# Estimates from a network trained on simulations for real and hypothetical materials (not first-principles results)

ML-r2SCAN meta-GGA predicts that Au5GaBi (space group P4/mmm) has an interband ε2 (1.25 eV) of 39.6.